Approximate values from a learned model for known or invented materials (not simulated directly).

| Compound | Space group | Functional | Remark | Result |
|---|---|---|---|---|
| CdS₀.₀₆₂₅Se₀.₉₃₇₅/InP₀.₅Sb₀.₅ heterojunction, pseudomorphic on InAs(110) | - | ML-HSE06 + SOC | this method failed a lab check | electron barrier from the first layer into the second 0.3 eV |
| Pm-3m NiAl(110) on P-3m1 BaMg2Bi2(0001) | - | ML-r2SCAN+rVV10 with HSE06 band edges | this method failed a lab check | electron barrier 0.4 eV |
| Al2 Fe3 Mg1 Nb1 V5 | C2/m | ML-r²SCAN | - | shear modulus 76 GPa |
| Rb4TiGeSb2P2O16 | P1 | ML-r²SCAN | - | hole mass 19 m_e |